Note: every value here is a machine-learned estimate of the named method's result; none was calculated or measured. Some random noise has been added.

In the ML-predicted r2SCAN meta-GGA description of the Nb(110)/HfO$_{2}$(101) (tetragonal zirconia structure) boundary decorated with 1.5 atoms/nm² of N (remark: not checked against measurements), the work of separation after relaxation is about 1.7 J m-2.
ML-predicted r2SCAN meta-GGA work of separation for a layer of Be(0001) on a substrate of MoB$_{2}$(10$\bar{1}$4) (rhombohedral MoB$_{2}$ structure) with 1.3e15 S atoms per square centimetre sandwiched between them (remark: not checked against measurements): 1.5 J m-2.
ML-predicted r2SCAN meta-GGA | an interface holding 8.2e14 O atoms per square centimetre between Pt(001) and ZrSiO$_{4}$(100) (zircon structure) (remark: not checked against measurements) | relaxed separation work | 0.6 J m-2
Entry for the Zn_Si substitutional defect at the plane of contact between YSb and Si(001) (remark: an idealized interface): ML-predicted r2SCAN meta-GGA solute segregation energy (energy with the dopant at its preferred interface site less that with it in the semiconductor) = about -1.5 eV.
The predicted segregation energy (final minus initial energy as the dopant leaves the semiconductor interior for the best interface site) for Te on a host lattice site at the Hf$_{0.7}$Al$_{0.3}$O$_{1.59}$N$_{0.18}$/SiGe(001) interface (remark: an idealized interface; a learned potential made the glass), using ML-predicted r2SCAN meta-GGA, is -0.7 eV.
With the ML-predicted r2SCAN meta-GGA functional, the segregation energy for one Li atom in an interstitial position at the plane of contact between GdSi$_{2}$ and Ge(111) (remark: an idealized interface) works out to about -0.37 eV.
Modelling the complex formed when interstitial Cr joins a dopant-vacancy complex of composition Se3V in diamond-cubic Ge (Fd-3m) (remark: all defects neutral) with ML-predicted HSE06 hybrid DFT, one finds that the interstitial-to-cluster binding energy is 1.7 eV.
The ML-predicted HSE06 hybrid DFT value of the binding energy (positive if they attract) (between neutral defects) for the oxygen–gallium complex (Oᵢ–Ga_Sr) in tetragonal O₃SrTi (I4/mcm) is about 3.7 eV.
The association energy (neutral pair from neutral constituents, > 0 is attractive) for an interstitial Pt atom paired with the Al vacancy in rhombohedral perovskite lanthanum aluminium oxide, according to ML-predicted HSE06 hybrid DFT, is 8.89 eV.
